Estimated by a model fitted to DFT

[ML-estimated r2SCAN+rVV10] TaC(100) on top of RbI(100) (remark: this method failed a lab check: work of separation): ideal work of separation (W_sep) = 0.38 J m⁻²
[ML-estimated r2SCAN+rVV10] hexagonal C(0001) on top of La2O2S(01-11) (remark: this method failed a lab check: work of separation): ideal work of separation (W_sep) = 0.3 J m⁻²
[ML-estimated r2SCAN+rVV10] BaMg2As2(0001) on top of tetragonal BaTiO3(110): ideal work of separation (W_sep) = 1.12 J m⁻²
[ML-estimated r2SCAN+rVV10] WC(11-20) on top of Al(100): ideal work of separation (W_sep) = 3.72 J m⁻²